ML-r2SCAN meta-GGA predicts that Ba5Zn3 (P4/mmm, tetragonal) has an elastic shear modulus of 11 GPa.
ML-r²SCAN+rVV10 predicts that HfSe2 monolayer in contact with TaN(100) has an unrelaxed interfacial cleavage energy of 1.5 J m⁻².
ML-r2SCAN meta-GGA predicts that TaZr2Al2 (P-3m1) has an E_form of -0.3 eV per atom.
ML-HSE06 on a learned potential's paths gives O(i) migration in Ca9CdO10 (Cmmm, orthorhombic) (ion charge: 2, path: the easiest) a migration barrier of 0.9 eV.
ML-r2SCAN meta-GGA predicts that the Cd3Ta–a-SiO2 interface (remark: a learned potential made the glass) has a work of separation with slabs frozen at the interface geometry of 0.2 J m⁻².
ML-HSE06+SOC gives In0.3125Ga0.6875P/AlAs0.9375Sb0.0625 on GaAs0.875Sb0.125(001) (remark: this method failed a lab check) a valence band offset of In0.3125Ga0.6875P with respect to AlAs0.9375Sb0.0625 of 0.1 eV.
ML-r²SCAN, quasi-harmonic to first order predicts that BaSi4O9 (Pmmn) has a mean linear thermal expansion coefficient at room temperature from r2SCAN of 5 ×10⁻⁶ K⁻¹.
ML-HSE06 hybrid DFT predicts that HgCo(SeThN)4 (I-4, tetragonal) has an estimated band gap of 2.1 eV.